# Approximate values from a learned model for possibly hypothetical materials (not simulated directly)

- YbHBr (P4/nmm): ML-r²SCAN A^U 0.49
- LaAs3Au (Pbcm): ML-r²SCAN A^U 0.51
- BaCu2InS4 (I-42m): ML-r²SCAN+rVV10 A^U 0.76
- Mg2CrWO6 (P21/c): ML-r²SCAN+U A^U 0.161
- La3ScSn2C (Immm): ML-r²SCAN A^U 0.56
- BaSr3Al8 (Pbcm): ML-r²SCAN A^U 0.097
- Ba3Cd33GeBi3Pd12 (P-42m): ML-r²SCAN A^U 0.31
- LaSiSbRh5 (C2/m): ML-r²SCAN A^U 0.47
- BaLa2ZnTe5 (P-1): ML-r²SCAN A^U 0.73
- HfPdAl2 (Cmcm): ML-r²SCAN A^U 0.68
- CoRh6Ga (R3): ML-r²SCAN A^U 0.37
- Tb3IrBr3 (I4132): ML-r²SCAN+rVV10 A^U 0.62
- HgBeO2 (P1): ML-r²SCAN A^U 2.76
- LiCuO2 (P-1): ML-r²SCAN A^U 5.8
- SrZnAuIn (R3m): ML-r²SCAN A^U 1.16
- HgCoP (P4/nmm): ML-r²SCAN A^U 5.3
- Y6CdIn5 (Pmmn): ML-r²SCAN A^U 3.4
- TiPdRhZn (Pmmm): ML-r²SCAN A^U 1.59
- CaScIrZn (F-43m): ML-r²SCAN A^U 0.29
- LaMgAsO (P4/nmm): ML-r²SCAN A^U 0.61
- Ca2CoO4 (I4/mmm): ML-r²SCAN+U A^U 0.135
- SrAg8Zn4 (Pm): ML-r²SCAN A^U 0.64
- Zr3NbPt2Zn2Ge (Amm2): ML-r²SCAN A^U 0.61
- Tl3SnSb2 (P-3m1): ML-r²SCAN A^U 1.54